ML-HSE06 hybrid DFT gives Zr4AgAu3Se5S3 (R3m) a predicted band-gap energy of 0.73 eV.

ML-r2SCAN meta-GGA predicts that amorphous Ge27As21Se52 (remark: a learned potential made the glass) has a total dielectric constant (electronic + ionic) of 11.3.

ML-r²SCAN+rVV10 predicts that a film of CaF2(110) (Fm-3m) on Ga4GeO8(20-1) (C2/m) (remark: this method failed a lab check) has a work of separation of 0.38 J m-2.

ML-r²SCAN+rVV10 gives a (331) slab of ZnBe2Se2S (F-43m) a surface energy σ of 0.76 J m-2.